Surrogate-model predictions

{"compound": "wurtzite AlN", "space_group": "P63mc", "system": "Ag on Al's site next to As on N's site", "method": "estimated HSE06", "remark": "shallow levels aren't counted", "position of the 0/-1 level above the VBM [eV]": 2.14}
{"compound": "orthorhombic YF3", "system": "+1 state of interstitial Cr atoms", "method": "ML-r2SCAN", "rate-limiting migration barrier [eV]": 1.17}
{"compound": "α-Al2O3", "system": "Be_Al-Ti_Al pair", "method": "ML-estimated HSE06", "complex binding energy, Be_Al(-1) + Ti_Al(+1) → Be_Al–Ti_Al(0) [eV]": 0.77}
{"compound": "HfZrO4", "space_group": "Pc", "system": "Cu on Zr's site next to N on O's site, an ordered alloy", "method": "ML-HSE06", "energy gain upon Cu_Zr(-1) + N_O(+5) → Cu_Zr–N_O(+4) [eV]": 3.44}
{"compound": "wurtzite GaN", "system": "V_Ga-Be_i pair", "method": "ML-HSE06", "equilibrium binding energy at the conduction band's bottom [eV]": 5.42}
{"compound": "SrTiO3", "space_group": "I4/mcm", "system": "interstitial P diffusion, tetragonal, charge +1", "method": "estimated r2SCAN", "migration enthalpy [eV]": 1.26}
{"compound": "4H-SiC", "system": "S_C + V_C complex carrying total charge 0", "method": "surrogate r2SCAN", "migration enthalpy [eV]": 3.47}
{"compound": "ZB GaAs", "system": "vacant Ga site beside Mo replacing a Ga atom", "method": "ML-predicted HSE06", "binding energy (positive if they attract) (Mo_Ga(+1) + v_Ga(0) → Mo_Ga–v_Ga(+1)) [eV]": 0.77}
{"compound": "monoclinic HfO2", "system": "first-neighbour pair formed by the Be_Hf substitutional defect and Zr on the Hf sublattice", "method": "ML-HSE06", "binding energy (attraction positive) for Be_Hf(0) + Zr_Hf(0) → Be_Hf–Zr_Hf(0) [eV]": 0.14}
{"compound": "bixbyite In2O3", "system": "interstitial beryllium beside a tungsten atom occupying an indium site", "method": "surrogate HSE06", "remark": "shallow levels aren't counted", "transition level above valence band (+4/+3) [eV]": 2.16}
{"compound": "hafnon, HfSiO4", "system": "substitutional W on the Si site as a nearest neighbour of the Sn-on-Hf substitution", "method": "ML-predicted HSE06", "remark": "shallow levels aren't counted", "ε(-3/-4) above the valence band maximum [eV]": 6.97}
{"compound": "rock-salt MgO", "system": "1NN complex of the H_i defect with interstitial Fe", "method": "ML-estimated HSE06", "binding energy (positive if they attract) (Fe_i(0) + H_i(+1) → Fe_i–H_i(+1)) [eV]": 1.1}
{"compound": "diamond cubic Si", "space_group": "Fd-3m", "system": "interstitial Mn next to interstitial vanadium (V, which isn't a vacancy)", "method": "ML-predicted HSE06", "pairing energy (> 0 is attractive) for Mn_i (q = 0) + vanadium_i (q = 0) → (Mn_i-vanadium_i) (q = 0) [eV]": 1.29}
{"compound": "cubic ZnTe", "system": "C on Te's site next to interstitial H", "method": "ML-predicted HSE06", "binding energy (Fermi level at mid-gap) [eV]": 2.04}
{"compound": "β-Si3N4", "system": "1NN complex of substitutional C on the N site with C at an interstitial site", "method": "surrogate HSE06", "remark": "shallow levels aren't counted", "ε(+2/+1) − E_V [eV]": 0.09}
{"compound": "BAs", "space_group": "F-43m", "system": "interstitial Hf atoms in charge state +3, zinc-blende", "method": "estimated HSE06", "migration barrier [eV]": 2.49}
{"compound": "hexagonal La2O3", "space_group": "P-3m1", "system": "La at a site normally held by O adjacent to the O interstitial", "method": "estimated HSE06", "association energy for La_O(+5) + O_i(+1) → La_O–O_i(+6) [eV]": 0.95}
{"compound": "Cu2O", "space_group": "Pn-3m", "system": "+1 state of In_i, cuprite", "method": "estimated r2SCAN", "migration barrier [eV]": 0.44}
{"compound": "zinc-blende SiGe", "space_group": "F-43m", "system": "nearest-neighbor pair of interstitial F and In replacing a Ge atom, an ordered alloy", "method": "estimated HSE06", "remark": "shallow levels aren't counted", "transition level for 0/-2 relative to the VBM [eV]": 0.77}
{"compound": "alpha-SnO", "system": "Li in place of one Sn atom paired with N replacing an O atom", "method": "ML-predicted HSE06", "remark": "shallow levels aren't counted", "+1/0 level, VBM-referenced [eV]": 0.18}
{"compound": "C", "space_group": "Fd-3m", "system": "Bi_C-C_i pair", "method": "estimated HSE06", "pair binding energy at total charge -2 [eV]": 2.92}
{"compound": "diamond-cubic Ge", "space_group": "Fd-3m", "system": "V_Ge-Na_i pair", "method": "ML-estimated HSE06", "remark": "shallow levels aren't counted", "transition level above valence band (0/-1) [eV]": 0.08}
{"compound": "anatase titanium dioxide", "system": "yttrium incorporated on the titanium sublattice paired with a vanadium interstitial defect", "method": "surrogate DFT-HSE06", "binding energy of the complex ((Y_Ti–vanadium_i)²⁺ from Y_Ti⁻ + vanadium_i³⁺, positive means attraction) [eV]": 0.37}
{"compound": "In0.5Ga0.5As, with In and Ga in alternate (001) planes (the real alloy is mostly random)", "system": "Zr substituting for Ga next to I on the As sublattice", "method": "ML-HSE06", "energy gain upon I_As(+2) + Zr_Ga(+1) → I_As–Zr_Ga(+3) [eV]": -0.61}